1. Ir (P63/mmc), dilute Sn solute: ML-r²SCAN heat of solution from its element 0.66 eV
2. elemental antimony (R-3m), dilute solid solution of copper: ML-r²SCAN+rVV10 heat of solution from its element 1.14 eV
3. CuIrSb (F-43m): ML-PBEsol resistivity at 300 K 14.2 μΩ cm
4. MgNiAs (R-3m), single As ↔ Ni site swap, charge: 0: ML-r²SCAN energy to exchange two nearby atoms 2.60 eV
5. NaScGeO4 (Pmc21): ML-DD-r²SCANH with spin-orbit coupling estimated band gap 6.52 eV
6. CuAu(101) on top of Y2SiO5(−111): ML-r²SCAN+rVV10 with HSE06 band edges electron barrier 3.38 eV
7. interface of β-(Al0.125Ga0.875)2O3 with β-Ga2O3, coherently strained to (010)-oriented β-Ga2O3: an ML model of a dielectric-dependent hybrid with spin–orbit coupling (remark: this method failed a lab check) hole barrier from the first layer into the second 0.03 eV
8. amorphous Hf45Si40Al15 oxide: ML-r²SCAN (remark: a learned potential made the glass) static dielectric constant 9.8
9. KCs2AgBr4 (P2/m): ML-r²SCAN+rVV10 hole mass 4.3 m_e
10. InTi4N3 (P63/mmc), neutral indium vacancy defect, In-rich: ML-r²SCAN formation energy 2.09 eV
11. amorphous Ga19Sb35Si37Se9: ML-r²SCAN+rVV10 (remark: a learned potential made the glass) density 4.82 g/cm³
12. Ba2YFeNiO6(112) slab (Pmma): ML-r²SCAN surface energy 1.09 J/m2